# Values estimated by a neural network for materials that may not exist (not first-principles results)

compound  functional  remark  result
In0.25Al0.0625Ga0.6875As/Al0.9375Ga0.0625As0.5Sb0.5 interface, (001) orientation, at the in-plane lattice constant of Zn0.25Mg0.75S  ML-HSE06 + spin-orbit coupling  this method failed a lab check  VBM of In0.25Al0.0625Ga0.6875As relative to Al0.9375Ga0.0625As0.5Sb0.5 -0.18 eV
rhombohedral SrSn2As2 (0001)/tetragonal copper zinc germanium sulfide (103) stack  ML-r2SCAN+rVV10 with HSE06 band edges  this method failed a lab check  electron injection barrier 0.61 eV